Surrogate-model predictions

We ran surrogate HSE06 hybrid DFT on Re migration by the vacancy mechanism in InP in F-43m (zinc-blende, on In's site, paired with a vacancy of In, charge -1) and found that its migration barrier is 2.2 eV.

When a Ge dopant on a Si site next to a P dopant on a Si site in α-quartz SiO2 in P3221 is calculated with surrogate HSE06 hybrid DFT, the Eb for Ge_Si⁰ + P_Si⁻ ⇌ (Ge_Si–P_Si)⁻ (positive if bound) is 1.11 eV.

When a P dopant on a Se site next to an interstitial C atom in cubic ZnSe is calculated with ML-estimated HSE06 hybrid DFT, the Eb for P_Se⁻ + C_i²⁺ ⇌ (P_Se–C_i)⁺ (positive if bound) is 2.23 eV.

When Br migration by the interstitial mechanism in GaAs in F-43m (zinc-blende, charge +3) is calculated with estimated HSE06 hybrid DFT, the migration barrier is 1.6 eV.